Predictions of a model fitted to DFT:

| Compound | Space group | Case | Method | Result |
|---|---|---|---|---|
| Ti2WAl | P4/mmm | (001) slab | ML-RPBE | adsorption energy of H by RPBE -0.62 eV |
| Pd6AuZn | Fm-3m | (111) slab | an ML model of the study of adsorption in HSE06+D4 (starting from r²SCAN's structures) | adsorption energy of NH3 by HSE06+D4 -1.02 eV |